These calculated values have been blurred a little, so none is exact

## m-hafnium oxide, silicon–nitrogen defect pair (Si_{Hf}–N_{i})
approximate HSE06 results
remark: N_i can rearrange into a lower defect
E_bind for Fermi level at the host's own trapped hole's level (positive if bound): 2.26 eV

## 4H-silicon carbide, gallium–oxygen defect pair (Ga_{Si}–O_{i})
approximate HSE06 results
E_bind for Ga_{Si}⁰ + O_{i}⁺ → (Ga_{Si}-O_{i})⁺ (positive if bound): 1.44 eV

## HZO [No. 7], silicon–vacancy defect pair (Si_{Hf}–V_{O}), ordered mixed crystal
approximate HSE06 results
E_bind for Fermi level at the host's own trapped hole's level (positive if bound): 1.04 eV

## bixbyite indium oxide [No. 206], molybdenum–hydrogen defect pair (Mo_{In}–H_{i})
approximate HSE06 results
E_bind for Mo_{In}³⁺ + H_{i}⁺ → (Mo_{In}-H_{i})⁴⁺ (positive if bound): -0.89 eV

## c-silicon, hydrogen–hydrogen defect pair (H_{i}–H_{i})
approximate HSE06 results
E_bind for neutral defects (positive if bound): 2.45 eV

## wurtzite gallium nitride, cadmium–indium defect pair (Cd_{Ga}–In_{Ga})
approximate HSE06 results
(0/-) acceptor level below the conduction band: 2.59 eV

## α-quartz silica [No. 154], fluorine–vacancy defect pair (F_{O}–V_{Si})
approximate HSE06 results
remark: the host may rearrange around v_Si(-2)
E_bind for F_{O}⁺ + V_{Si}²⁻ → (F_{O}-V_{Si})⁻ (positive if bound): 5.63 eV

## Y2O3 [Ia-3], Pt migration by the interstitial mechanism, bixbyite, charge +2
approximate r²SCAN results
ΔE_m for 3D migration: 1.22 eV

## wurtzite aluminum nitride, germanium–zirconium defect pair (Ge_{Al}–Zr_{Al})
approximate HSE06 results
remark: the host may rearrange around Ge_Al–Zr_Al(-2)
(-/2-) double acceptor level above the valence band: 5.65 eV

## zinc-blende boron nitride, carbon–vacancy defect pair (C_{B}–V_{N})
approximate HSE06 results
remark: C_B–v_N can rearrange into a lower defect; v_N can rearrange into a lower defect
E_bind for C_{B}⁺ + V_{N}⁰ → (C_{B}-V_{N})⁺ (positive if bound): 1.99 eV

## monoclinic zirconia, diffusion of interstitial tungsten, net charge +6
approximate r²SCAN results
remark: r2SCAN's barrier changed by -0.81 eV from the smaller supercell to the larger, so it may not be converged in the cell's size; The r2SCAN search in 96 sites also met a path whose top is at only about 2.0 eV
ΔE_m ([1 0 1] direction): 2.52 eV

## IGZO [No. 10], magnesium–oxygen defect pair (Mg_{Zn}–O_{i}), ordered mixed crystal
approximate HSE06 results
(0/2-) transition level above the valence band: 2.47 eV

## beta-gallium oxide, chlorine–iron defect pair (Cl_{O}–Fe_{Ga})
approximate HSE06 results
E_bind for Cl_{O}⁺ + Fe_{Ga}⁻ → (Cl_{O}-Fe_{Ga})⁰ (positive if bound): 0.95 eV

## alpha-alumina, hafnium–vacancy defect pair (Hf_{Al}–V_{Al})
approximate HSE06 results
(+/0) donor level above the valence band: 0.94 eV

## diamond-cubic carbon, diffusion of interstitial tungsten, net charge 0
approximate HSE06 results
ΔE_m for 3D migration: 4.04 eV

## 2H-WSe2 [P63/mmc], Ta on W's site next to a vacancy of W
approximate HSE06 results
remark: Ta_W–v_W(-3) may not be converged
(2-/3-) triple acceptor level above the valence band: 1.88 eV

## anatase TiO2 [I41/amd], Y on Ti's site next to Y on Ti's site
approximate HSE06 results
E_bind for Y_{Ti}⁻ + Y_{Ti}⁻ → (Y_{Ti}-Y_{Ti})²⁻ (positive if bound): -0.42 eV

## Si2N2O [Cmc21], N on O's site next to interstitial H
approximate HSE06 results
E_bind for N_{O}⁻ + H_{i}⁺ → (N_{O}-H_{i})⁰ (positive if bound): 2.88 eV

## GeO2 [P3121], S migration by the interstitial mechanism, α-quartz, charge +2
approximate r²SCAN results
ΔE_m for 3D migration: 1.34 eV

## HfSiO4 [I41/amd], F on O's site next to Si on Hf's site
approximate HSE06 results
E_bind for F_{O}⁺ + Si_{Hf}⁺ → (F_{O}-Si_{Hf})²⁺ (positive if bound): 0.82 eV

## β-Si3N4 [P63/m], Al on Si's site next to interstitial O
approximate HSE06 results
E_bind for Al_{Si}⁻ + O_{i}⁰ → (Al_{Si}-O_{i})⁻ (positive if bound): 0.05 eV

## zinc-blende ZnTe, diffusion of zinc-site indium via zinc vacancies, singly negative
approximate r²SCAN results
ΔE_m for 3D migration: 1.23 eV